The interchange of one Ac atom and one Bi atom in Bi₂AcNa₃S₆ (C2/m) (charge: 0) was studied in ML-r2SCAN+rVV10, where its site-exchange energy for two neighboring atoms equals 0.00 eV.
Within ML-r2SCAN, MnNdB₄ (I4/mmm) (remark: 4f levels left out) is found to have a predicted VBM–CBM gap of 0.00 eV.
RbAg(OH)4 (C2/m) was studied in ML-r2SCAN+rVV10, where its ΔHf equals -1.00 eV/atom.
the junction between Cd₀.₅₆₂₅Mg₀.₄₃₇₅Se₀.₆₈₇₅Te₀.₃₁₂₅ and GaAs₁₋ₓSbₓ (x = 0.5625), coherently strained to (001)-oriented GaSb was studied in ML-HSE06 + SOC (remark: this method failed a lab check), where its conduction band discontinuity ΔEc (positive if higher in GaAs₀.₄₃₇₅Sb₀.₅₆₂₅) equals -0.28 eV.
the junction between K₀.₅Ag₀.₅Ta₀.₅Nb₀.₅O₃ and SrZrₓSn₁₋ₓO₃ (x = 0.5), coherently strained to (001)-oriented SrTiO₃ was studied in an ML model of a dielectric-dependent hybrid + SOC (remark: this method failed a lab check), where its conduction band discontinuity ΔEc (positive if higher in SrZr₀.₅Sn₀.₅O₃) equals 3.00 eV.
the junction between CaZrₓSn₁₋ₓO₃ (x = 0.5) and AgTaO₃, coherently strained to (001)-oriented PrScO₃ was studied in an ML model of a dielectric-dependent hybrid + SOC (remark: this method failed a lab check), where its conduction band discontinuity ΔEc (positive if higher in AgTaO₃) equals -2.08 eV.
Within ML-r2SCAN+rVV10 with HSE06 band edges, N substituting for Te in ZnMg₂Te₃ (Cc) (at the allowed chemical potentials that minimize its formation energy) (remark: further charges may be stable) is found to have a defect formation energy at mid-gap of 1.34 eV.
Within ML-r2SCAN with HSE06 band edges, N on O's site in BiMgVO5 (P21/c) (in the growth that favours it most) (remark: further charges may be stable) is found to have a defect formation energy at mid-gap of 3.08 eV.
Within ML-r2SCAN with HSE06 band edges, NbPt₂ on a Ga₂AsSb(110) substrate (remark: this method failed a lab check) is found to have a barrier height ΦBn of 0.14 eV.
AgCuMgRbO₃ (R3̄m) was studied in ML-r2SCAN, quasi-harmonic to first order, where its mean linear thermal expansion coefficient at 300 K from r2SCAN equals 12.3 ×10⁻⁶ K⁻¹.
Within ML-r2SCAN+rVV10 with HSE06 band edges, Fm-3m KCl(100) on I4mm BaSrTi2O6(100) [perovskite (110)] is found to have a valence band discontinuity ΔEv (positive if higher in KCl) of -1.17 eV.
amorphous B₀.₄Si₀.₂₃Na₀.₁₉Ge₀.₁₈O₁.₅₁₅ was studied in ML-r2SCAN+rVV10 (remark: a learned potential made the glass), where its density (d) equals 2.55 g cm⁻³.
A (031) slab of Ba₃Cs₂O (Pmmn) was studied in ML-r2SCAN, where its vacuum work function equals 2.07 eV.
Within ML-r2SCAN, NiCoZn₂ (P6₃/mmc) is found to have a bulk modulus of 146 GPa.
Within ML-r2SCAN, a neutral In vacancy in InTiZrHf (P4/nmm) (at the In-rich extreme) is found to have an E_f of 2.90 eV.
Within ML-r2SCAN, La in the Al matrix (T = 700 K) is found to have a grain boundary segregation free energy of -1.80 eV.
Within ML-r2SCAN+rVV10, InSe(0001) (P6₃/mmc) on an AlN(0001)A substrate (remark: this method failed a lab check) is found to have a work of separation W_sep of 0.93 J/m^2.
Within ML-r2SCAN, Al₃PdY₃Ge₂ (P6̄2m) is found to have a shear modulus G of 58 GPa.
amorphous Ta77Si15Hf8 oxide was studied in ML-r2SCAN (remark: a learned potential made the glass), where its low-frequency dielectric constant equals 15.1.
BiLa₂Rb₆F₁₅ (P4/mmm) was studied in ML-HSE06, where its predicted VBM–CBM gap equals 6.30 eV.
Fe₂Cs₂S₇ (C2/c) was studied in ML-r2SCAN+rVV10, where its me* equals 5.9 m₀.
Within ML-r2SCAN+rVV10, I4/mmm Bi2O2Se(103) on Fm-3m KBr(110) (remark: this method failed a lab check) is found to have a work of separation W_sep of 0.41 J/m^2.
Tb₂SrS₄ (Pnma) was studied in ML-r2SCAN and r2SCAN+rVV10, where its static relative permittivity equals 15.3.
a RuAl(110) coating on TiO2-terminated cubic perovskite-structured SrTiO₃(001) was studied in ML-r2SCAN+rVV10 with HSE06 band edges, where its barrier height ΦBn equals 0.33 eV.